Q: What does ML-DFT (r2SCAN) give for Mg2VCo5B2 (space group P4/mbm)?
A: The Drude plasma frequency is 2.3 eV.

Task: estimate the ML-DFT (r2SCAN) result for the interface between crystalline MoC and a-HfSiO4 (remark: a learned potential made the glass; this method failed a lab check).
Answer: gate electrode EWF 4.5 eV

Q: What does an ML model of a dielectric-dependent hybrid + spin-orbit coupling give for LaxBi1−xScO3 (x = 0.5)/Ba0.5Sr0.5Hf0.5Ge0.5O3, pseudomorphic on SrZrO3(001) (remark: this method failed a lab check)?
A: The VBO (first layer relative to the second layer) is 1.0 eV.

Q: What does ML-DFT (r2SCAN) give for Na2SrCaHgCl8 (space group P3m1)?
A: The static dielectric constant κ is 7.